Estimates for ideal, clean interfaces

cubic LuPd(110) on an orthorhombic Ag2SeO4(011) substrate was studied in ML-r2SCAN+rVV10 (remark: this method failed a lab check: work of separation), where its work of separation equals 3.34 J/m².
orthorhombic BaAg2(011) on a trigonal BiPO4(10-10) substrate was studied in ML-r2SCAN+rVV10 (remark: this method failed a lab check: work of separation), where its work of separation equals 1.35 J/m².
Within ML-r2SCAN+rVV10, Fm-3m La(100) on P63/mmc Mg(0001) is found to have a work of separation of 1.44 J/m².
Within ML-r2SCAN+rVV10, tetragonal TiAl3(101) on a cubic ZrN(100) substrate is found to have a work of separation of 2.2 J/m².